ML estimates for known or invented materials (not simulated directly):

With ML-r2SCAN meta-GGA, we obtain for Pd₂Ba₆S in P2₁/c, #14 a bulk modulus of 16.8 GPa.
Calculations on a film of Rh₃Ru on a-Al₂O₃ with ML-r2SCAN meta-GGA (remark: a learned potential made the glass) yield a work of adhesion Wad for rigid separation of 1.41 J/m2.